ML-r²SCAN predicts that Sr3RuIn3Ge2 (space group P-62m) has a ħω_p of 2.79 eV.

ML-HSE predicts that LiNbFeSi (space group F-43m) has a predicted band gap of 1.27 eV.

ML-r2SCAN with HSE06 band edges predicts that the Ge(110)/NbC interface (remark: this method failed a lab check) has a Schottky barrier Φ_n of 0.49 eV.

ML-r²SCAN predicts that dilute-limit Ru incorporation in columbium (Nb) (space group Im-3m) has an E_sol relative to the pure solute element of -1.14 eV.

ML-r²SCAN gives the amorphous SiO2/HfO2 interface modified by an oxide layer of 75 at.% La and 25 at.% Lu on a cation basis (remark: a learned potential made the glass; this method failed a lab check; the HfO2 is largely crystalline) a threshold voltage shift ΔV_th of -0.544 V.

ML-GGA-PBEsol gives the (001) surface of Zr8NbTc7C12 (space group C2/m) a vacuum work function of 4.24 eV.

ML-r²SCAN predicts that dilute-limit Cr incorporation in fcc platinum has an E_sol relative to the pure solute element of -1.54 eV.

ML-r2SCAN+rVV10 predicts that amorphous B38Si24Y19Al19 oxynitride with 23% N (remark: a learned potential made the glass) has an elastic modulus (E) of 96 GPa.

ML-GGA-PBEsol gives Y12Co5Bi (space group Immm) a ΔH_f of -0.26 eV atom⁻¹.

ML-r2SCAN+rVV10 with HSE06 band edges predicts that S on the Sr site in HfSrS3 (space group Pnma) (at the allowed chemical potentials that minimize its formation energy) (remark: further charges may be stable) has a ΔH_f (E_F = E_VBM + E_g/2) of 1.58 eV.

an ML model of a learned potential predicts that amorphous Y2O3–SiO2–Al2O3 (39.4 mol% Y2O3, 42.5 mol% SiO2, 18.1 mol% Al2O3) has a ρ of 4.02 g/cm^3.

ML-r2SCAN with HSE06 band edges gives the SiGe(110)/Pd interface (remark: this method failed a lab check) a Schottky barrier Φ_n of 0.77 eV.

ML-r2SCAN+rVV10 gives amorphous Al0.48La0.29Ga0.12Si0.11O1.04N0.35 (remark: a learned potential made the glass) a ρ of 4.48 g/cm^3.

ML-HSE gives Ba3RhV6 (space group C2/m) a predicted band gap of 0.00 eV.

ML-r²SCAN predicts that AuRuTe4 (space group P21/c) has a predicted band gap of 0.00 eV.

ML-r²SCAN gives a stack with Sn oxide between amorphous SiO2 and amorphous HfO2 (remark: a learned potential made the glass; this method failed a lab check; the HfO2 is largely crystalline) a threshold voltage shift ΔV_th of -0.016 V.

ML-r2SCAN with HSE06 band edges predicts that the 4H-SiC(000-1)/ScAs interface (remark: this method failed a lab check) has a Schottky barrier Φ_n of 2.25 eV.

ML-HSE gives N11H14O3 (space group P1) a predicted band gap of 3.23 eV.

ML-r²SCAN gives C7H7CuINO2 (space group P21/c) an optical dielectric constant of 3.73.

ML-r²SCAN gives Y3PtIn3 (space group C2/m) a modulus of rigidity (G) of 32.6 GPa.

ML-r2SCAN+rVV10 predicts that amorphous C50B44N6 (ρ = 2.743 g/cm³) (remark: a learned potential made the glass) has a formation energy per atom of 0.29 eV atom⁻¹.

ML-r²SCAN gives a dilute Ge solute in Ag (space group Fm-3m) an E_sol relative to the pure solute element of 0.46 eV.

ML-r2SCAN+rVV10 predicts that H18C13BrN5O10 (space group P21) has a modulus of rigidity (G) of 7.2 GPa.

ML-HSE predicts that K2CuCFBr5(011) (space group Pnma) (from the bulk band edges) has an ionisation energy of 6.71 eV.